Q: What does ML-r²SCAN with HSE06 band edges give for HfGe$_2$/diamond(001) (remark: this method failed a lab check)?
A: The electron barrier is 4.0 eV.

Q: What does ML-r²SCAN with HSE06 band edges give for Co2Si on ZnO(0001) (remark: this method failed a lab check)?
A: The electron barrier is -0.6 eV.

Task: estimate the ML-r²SCAN with HSE06 band edges result for AuSn on Ge(110) (remark: this method failed a lab check).
Answer: electron barrier 0.7 eV

Task: estimate the ML-r²SCAN with HSE06 band edges result for Ti$_3$Ir/4H-SiC(000-1) (remark: this method failed a lab check).
Answer: electron barrier 1.1 eV

Q: What does ML-r²SCAN with HSE06 band edges give for Nb$_3$Pt/ZnO(0001) (remark: this method failed a lab check)?
A: The electron barrier is -0.7 eV.

Task: estimate the ML-r²SCAN with HSE06 band edges result for Sn/GaN(000-1) (remark: this method failed a lab check).
Answer: electron barrier 1.1 eV

Task: estimate the ML-r²SCAN with HSE06 band edges result for TiB$_2$/c-BN(110) (remark: this method failed a lab check).
Answer: electron barrier 3.2 eV

Task: estimate the ML-r²SCAN with HSE06 band edges result for MoRh$_3$/ZnTe(110) (remark: this method failed a lab check).
Answer: electron barrier 1.1 eV

Task: estimate the ML-r²SCAN with HSE06 band edges result for La4Rh3 on β-Ga2O3(100) (remark: this method failed a lab check).
Answer: electron barrier 0.1 eV

Q: What does ML-r²SCAN with HSE06 band edges give for WN/Si(001), with interfacial Pd (remark: this method failed a lab check)?
A: The electron barrier is 0.5 eV.

Task: estimate the ML-r²SCAN with HSE06 band edges result for MgRh/In$_2$AsP(001) (remark: this method failed a lab check).
Answer: electron barrier -0.1 eV

Task: estimate the ML-r²SCAN with HSE06 band edges result for Pd5B2 on AlP(110) (remark: this method failed a lab check).
Answer: electron barrier 0.8 eV